Learned estimates of DFT results for real and hypothetical materials (not simulated directly)

According to ML-r2SCAN, a LaPt5 contact on InGaAs2(110) has an interfacial energy per unit area (γ_int) of 0.35 J/m2. At the ML-r2SCAN level, SiAlON glass (28.1 at.% Si, 12 at.% Al, 31.1 at.% O and 28.7 at.% N) (remark: a learned potential made the glass) shows a low-frequency dielectric constant of 7.39.